These calculated values have been blurred a little, so none is exact

HfZrO4 (HZO) (Pc), lanthanum-on-hafnium substitution adjacent to a nitrogen-on-oxygen substitution (La_Hf–N_O), an ordered alloy
functional: approximate DFT-HSE06
binding energy (positive if they attract) (Fermi level at mid-gap): -0.79 eV

4H-SiC (P63mc), Mg on Si's site next to Si on C's site
functional: approximate DFT-HSE06
transition level below conduction band (-1/-2): 0.72 eV

zinc-blende gallium(III) arsenide (F-43m), magnesium-on-gallium substitution adjacent to a silicon-on-gallium substitution (Mg_Ga–Si_Ga)
functional: approximate DFT-HSE06
binding energy (positive if they attract) (Mg_Ga(-1) + Si_Ga(+1) → Mg_Ga–Si_Ga(0)): 0.26 eV

wurtzite gallium(III) nitride, nitrogen self-interstitial adjacent to a nitrogen self-interstitial (N_i–N_i)
functional: approximate DFT-HSE06
binding energy (positive if they attract) (between neutral defects): 1.21 eV

monoclinic hafnia (P21/c), aluminum-on-hafnium substitution adjacent to a tantalum-on-hafnium substitution (Al_Hf–Ta_Hf)
functional: approximate DFT-HSE06
binding energy (positive if they attract) (between neutral defects): 4.19 eV

quartz (silicon dioxide) (P3221), magnesium-on-silicon substitution adjacent to a sulfur-on-oxygen substitution (Mg_Si–S_O)
functional: approximate DFT-HSE06
remark: the host may rearrange around Mg_Si(+1); a lower state of Mg_Si(+1) may be missing
binding energy (positive if they attract) (Mg_Si(+1) + S_O(+1) → Mg_Si–S_O(+2)): 6.56 eV

diamond cubic silicon, germanium substitutional adjacent to a zinc substitutional (Ge_Si–Zn_Si)
functional: approximate DFT-HSE06
binding energy (positive if they attract) (between neutral defects): 0.02 eV

InGaZnO4 (P2/m), Hf on In's site next to Hf on In's site, an ordered alloy
functional: approximate DFT-HSE06
binding energy (positive if they attract) (between neutral defects): 0.34 eV

hexagonal La2O3 (P-3m1), Ge on La's site next to a vacancy of O
functional: approximate DFT-HSE06
binding energy (positive if they attract) (Ge_La(-1) + v_O(+2) → Ge_La–v_O(+1)): 1.35 eV

HfSiO4 (I41/amd), Al on Si's site next to N on O's site
functional: approximate DFT-HSE06
remark: the host may rearrange around Al_Si–N_O(+2)
transition level above valence band (+2/-1): 2.42 eV

monoclinic zirconium dioxide, silicon–vacancy pair moving on the zirconium sublattice, -4 charge state
functional: approximate DFT-r2SCAN
migration barrier (within the (0 1 -1) plane): 4.51 eV

bixbyite yttria, manganese interstitial migration, +3 charge state, unpaired electrons: 4
functional: approximate DFT-HSE06
remark: r2SCAN's barrier changed by -0.33 eV from the smaller supercell to the larger, so it may not be converged in the cell's size
migration barrier (in all three dimensions): 0.62 eV

alpha-Al2O3 (R-3c), F on O's site next to F on O's site
functional: approximate DFT-HSE06
binding energy (positive if they attract) (F_O(-1) + F_O(+1) → F_O–F_O(0)): 1.46 eV

zinc-blende GaSb (F-43m), Be on Ga's site next to a vacancy of Ga
functional: approximate DFT-HSE06
binding energy (positive if they attract) (Be_Ga(-1) + v_Ga(-1) → Be_Ga–v_Ga(-2)): -0.23 eV

cubic calcium fluoride, sodium-on-calcium substitution adjacent to a sodium-on-calcium substitution (Na_Ca–Na_Ca)
functional: approximate DFT-HSE06
binding energy (positive if they attract) (Fermi level at mid-gap): -0.49 eV